Machine-learning estimates, not calculations

{"compound": "R-3c AlF3 (0001) with a P-6m2 LiPd (10-10) overlayer", "method": "estimated r²SCAN+rVV10", "remark": "this method failed a lab check: work of separation", "work per unit area to separate the interface into two free surfaces [J m⁻²]": 1.4}
{"compound": "P63/mcm Ta5N6(0001) on P6/mmm LaGa2(0001)", "method": "estimated r²SCAN+rVV10", "work per unit area to separate the interface into two free surfaces [J m⁻²]": 2.61}
{"compound": "Fm-3m Co (111) with an Im-3m Li (110) overlayer", "method": "estimated r²SCAN+rVV10", "work per unit area to separate the interface into two free surfaces [J m⁻²]": 2.14}
{"compound": "TiAl(101) on Mo2C(111) (ζ-Fe2N structure)", "method": "estimated r²SCAN+rVV10", "remark": "this method has passed no lab check, and failed one on pairs that react", "reversible work per unit area to separate the interface into two free surfaces [J m⁻²]": 3.78}
{"compound": "I4/mmm HfH2(112) on Im-3m Mo(100)", "method": "estimated r²SCAN+rVV10", "work per unit area to separate the interface into two free surfaces [J m⁻²]": 4.36}
{"compound": "Pnma ScAlO3 (100) with a Fm-3m Pd (100) overlayer", "method": "estimated r²SCAN+rVV10", "remark": "this method failed a lab check: work of separation", "work per unit area to separate the interface into two free surfaces [J m⁻²]": 1.51}
{"compound": "Al3Sc (111) in contact with fluorite-structured PbF2 (110)", "method": "estimated r²SCAN+rVV10", "remark": "this method failed a lab check: a work of adhesion's change between two substrates", "reversible work per unit area to separate the interface into two free surfaces [J m⁻²]": 0.92}
{"compound": "Fm-3m ScS (100) with a Pm-3n Cr3Si (110) overlayer", "method": "estimated r²SCAN+rVV10", "work per unit area to separate the interface into two free surfaces [J m⁻²]": 2.99}
{"compound": "P-421m BaS3 (100) with a C2/c LaNbO4 (22-1) overlayer", "method": "estimated r²SCAN+rVV10", "work per unit area to separate the interface into two free surfaces [J m⁻²]": 0.77}
{"compound": "Cmcm SrSn (111) with a Fm-3m PtIn2 (111) overlayer", "method": "estimated r²SCAN+rVV10", "work per unit area to separate the interface into two free surfaces [J m⁻²]": 1.38}
{"compound": "R3m NiS (02-21) with a Fm-3m Rh (100) overlayer", "method": "estimated r²SCAN+rVV10", "work per unit area to separate the interface into two free surfaces [J m⁻²]": 3.17}
{"compound": "I41/amd YSi2 (103) with an I4/mcm Ta2Ni (101) overlayer", "method": "estimated r²SCAN+rVV10", "work per unit area to separate the interface into two free surfaces [J m⁻²]": 4.12}
{"compound": "Fm-3m Pd (100) with a P6/mmm NdGa2 (0001) overlayer", "method": "estimated r²SCAN+rVV10", "work per unit area to separate the interface into two free surfaces [J m⁻²]": 4.1}
{"compound": "Ru (0001) in contact with C40-structured TaSi2 (10−11)", "method": "estimated r²SCAN+rVV10", "remark": "this method has passed no lab check, and failed one on pairs that react", "reversible work per unit area to separate the interface into two free surfaces [J m⁻²]": 4.55}
{"compound": "Fm-3m Pd(100) on Cmmm BiTi8O7(010)", "method": "estimated r²SCAN+rVV10", "work per unit area to separate the interface into two free surfaces [J m⁻²]": 3.36}
{"compound": "Fm-3m Li2Se (111) with a Pnma Ni2Si (101) overlayer", "method": "estimated r²SCAN+rVV10", "remark": "this method failed a lab check: work of separation", "work per unit area to separate the interface into two free surfaces [J m⁻²]": 0.87}
{"compound": "P63/mmc YSF (0001) with a Pnma Pt2Ge3 (100) overlayer", "method": "estimated r²SCAN+rVV10", "remark": "this method failed a lab check: work of separation", "work per unit area to separate the interface into two free surfaces [J m⁻²]": 0.6}
{"compound": "P4/nmm AgLaOS (001) with a Pbam Ru5Si3 (110) overlayer", "method": "estimated r²SCAN+rVV10", "remark": "this method failed a lab check: work of separation", "work per unit area to separate the interface into two free surfaces [J m⁻²]": 2.14}
{"compound": "F-43m CdTe (111)B with a Pm-3m VIr3 (111) overlayer", "method": "estimated r²SCAN+rVV10", "remark": "this method failed a lab check: work of separation", "work per unit area to separate the interface into two free surfaces [J m⁻²]": 1.93}
{"compound": "P42/mnm ZnF2 (101) with a Pbcm PbO (100) overlayer", "method": "estimated r²SCAN+rVV10", "work per unit area to separate the interface into two free surfaces [J m⁻²]": 0.41}
{"compound": "P63/mmc C(0001) on P21/c XeF3(10-1)", "method": "estimated r²SCAN+rVV10", "remark": "this method failed a lab check: work of separation", "work per unit area to separate the interface into two free surfaces [J m⁻²]": 0.19}
{"compound": "Fm-3m HfB12(111) on Pmmn Ag3Sn(100)", "method": "estimated r²SCAN+rVV10", "work per unit area to separate the interface into two free surfaces [J m⁻²]": 2.15}
{"compound": "I-42d MgGeAs2 (110) with a Pnma PdGe (101) overlayer", "method": "estimated r²SCAN+rVV10", "remark": "this method failed a lab check: work of separation", "work per unit area to separate the interface into two free surfaces [J m⁻²]": 1.46}
{"compound": "Fm-3m Co2FeAl (110) with a P4/mbm Mo3B2 (100) overlayer", "method": "estimated r²SCAN+rVV10", "work per unit area to separate the interface into two free surfaces [J m⁻²]": 4.46}
{"compound": "Pnma SrCaSn (100) with a P63/mmc Ti3SiC2 (0001) overlayer", "method": "estimated r²SCAN+rVV10", "remark": "this method failed a lab check: work of separation", "work per unit area to separate the interface into two free surfaces [J m⁻²]": 1.88}
{"compound": "F-43m BeS (111)B with a Fm-3m ZrO2 (111) overlayer", "method": "estimated r²SCAN+rVV10", "work per unit area to separate the interface into two free surfaces [J m⁻²]": 1.15}
{"compound": "Pnma Ni2Si(101) on Immm RbO(011)", "method": "estimated r²SCAN+rVV10", "remark": "this method failed a lab check: work of separation", "work per unit area to separate the interface into two free surfaces [J m⁻²]": 0.67}
{"compound": "Pm-3m TiIr3 (100) with a P42/mnm V8N (100) overlayer", "method": "estimated r²SCAN+rVV10", "work per unit area to separate the interface into two free surfaces [J m⁻²]": 6.47}
{"compound": "Pmc21 ScAlN2 (100) [wurtzite (11-20)] with a R-3m NiCl2 (0001) overlayer", "method": "estimated r²SCAN+rVV10", "work per unit area to separate the interface into two free surfaces [J m⁻²]": 0.5}
{"compound": "I4/mcm TiSb2 (101) with a Cmcm Pd3Te2 (010) overlayer", "method": "estimated r²SCAN+rVV10", "work per unit area to separate the interface into two free surfaces [J m⁻²]": 1.85}
{"compound": "Fm-3m PbTe(110) on Pnnm CaBr2(110)", "method": "estimated r²SCAN+rVV10", "work per unit area to separate the interface into two free surfaces [J m⁻²]": 0.3}
{"compound": "Pm-3m LuPd(100) on P63/mmc Hf(10-10)", "method": "estimated r²SCAN+rVV10", "work per unit area to separate the interface into two free surfaces [J m⁻²]": 3.65}